Crystal, Space group, Case, Functional, Remark, Result
B₀.₅₅Mg₀.₂₈Ge₀.₁₇O₁.₄₄₅ glass, -, -, ML-r²SCAN+rVV10, a learned potential made the glass, Young modulus 63 GPa
AlBAuS₃, R3̄m, -, ML-HSE06, -, predicted band gap E_g 2.09 eV
hafnium(IV) selenite (Hf(SeO₃)₂), R3̄, -, ML-r²SCAN+rVV10, -, conduction-band effective mass 1.57 m_0
In0.9375Ga0.0625As/AlAs on InP(001), -, -, ML-HSE06+SOC, this method failed a lab check, barrier height for electrons going from In₀.₉₃₇₅Ga₀.₀₆₂₅As to AlAs 0.79 eV
magnesium zinc selenide (MgZn₄Se₅), I4̄m2, selenium antisite on the zinc site (SeZn), ML-r²SCAN+rVV10 with HSE06 band edges, further charges may be stable, (1+/0) charge transition level above the VBM 0.63 eV
Li₂HgSiTeSe₃, Cm, -, ML-r²SCAN+rVV10, -, conduction-band effective mass 0.256 m_0
Nb(110) on MgWO4(010) (wolframite structure), -, -, ML-r²SCAN+rVV10, this method failed a lab check, work of separation (WoS) 1.48 J/m2
GaFe₉Sb₁₆As₈Pd₂, P2/m, -, ML-r2SCAN, -, bulk modulus K 91 GPa
copper iridium sulfide (CuIr₂S₄), Fd3̄m, (100)-oriented surface, ML-r²SCAN+rVV10, -, surface formation energy 1.15 J/m2
Sr₈Sb₅I, I4̄, -, ML-r²SCAN+rVV10, -, m_h 0.61 m_0
W₂SeS₃, Pm, hydrogen at an interstitial site (Hᵢ), ML-DD-RSH-CAM, further charges may be stable, (1+/0) charge transition level above the VBM 1.12 eV
amorphous Hf68P32 oxynitride with 29% N, -, -, ML-r2SCAN, a learned potential made the glass, ε_s 15.3
MgIn9N, R-3m, "Mg migration by the vacancy mechanism, charge: 2, path: the easiest", ML-r²SCAN on a learned potential's paths, -, migration energy barrier 1.25 eV
titanium boride (Ti₃B₄), Immm, -, "ML-r²SCAN, from the Fermi surface", -, average plasma frequency 4.17 eV
KGeClF2, P21/m, "F migration by the vacancy mechanism, charge: -1, path: the easiest", ML-HSE06 on a learned potential's paths, -, migration energy barrier 0.23 eV
LaY3InIr7O25, P-1, -, ML-r2SCAN, -, electronic contribution to the dielectric constant 12.3